Surrogate-model predictions

At the estimated r2SCAN+rVV10 level, Li(110)/TiB(101) (FeB type) (remark: this method has passed no lab check, and failed one on pairs that react) shows a work of separation of 2.5 J/m².

According to estimated r2SCAN+rVV10, L21 Co2MnSn(100) deposited on cubic Ir(111) has a work of separation of 5 J/m².